Predictions of a model fitted to DFT for materials that may not exist (not first-principles results):

With ML-r2SCAN, we obtain for Mg2PbO4 in Cmmm a r2SCAN-BTE orientationally averaged lattice thermal conductivity at 300 K in the isotopically pure limit of 6.7 W/(m K). With ML-r2SCAN+rVV10, we obtain for AgZnSiTe3 in P2_1/c (temp. 300 K) a lattice thermal conductivity without isotope scattering of 0.70 W/(m K). Calculations on Na2UO4 in P2/m (at 300 K) with ML-r2SCAN yield a lattice thermal conductivity without isotope scattering of 3.7 W/(m K). Calculations on As2O3(TeO4)2 in C2/c (at 300 K) with ML-r2SCAN yield a lattice thermal conductivity without isotope scattering of 7.8 W/(m K). With ML-r2SCAN, we obtain for BeTiN2 in Pna21 (temperature: 300) a r2SCAN-BTE orientationally averaged lattice thermal conductivity at 300 K in the isotopically pure limit of 30.4 W/(m K). With ML-r2SCAN, we obtain for Hf2TiO6 in C2/c (temperature: 300) a r2SCAN-BTE orientationally averaged lattice thermal conductivity at 300 K in the isotopically pure limit of 4.7 W/(m K). Calculations on Rb2PbSe3 in C2/m (temperature: 300) with ML-r2SCAN+rVV10 yield a r2SCAN-BTE orientationally averaged lattice thermal conductivity at 300 K in the isotopically pure limit of 0.43 W/(m K). Calculations on Eu2Mg2SiGeS8 in P1 (temp. 300 K) with ML-r2SCAN+rVV10 yield a lattice thermal conductivity without isotope scattering of 1.26 W/(m K). With ML-r2SCAN+U, we obtain for MnCo3PO10 in I4_1md (temp. 300 K) a lattice thermal conductivity without isotope scattering of 25.4 W/(m K). With ML-r2SCAN+rVV10, we obtain for Ba3Li2S4 in C2/m (temp. 300 K) a lattice thermal conductivity without isotope scattering of 2.61 W/(m K). Calculations on magnesium orthosilicate (Mg2SiO4) in I4/mmm (temp. 300 K) with ML-r2SCAN+rVV10 yield a lattice thermal conductivity without isotope scattering of 20.0 W/(m K). With ML-r2SCAN+rVV10, we obtain for Al2TeSe2 in I4_1md (temp. 300 K) a lattice thermal conductivity without isotope scattering of 3.9 W/(m K).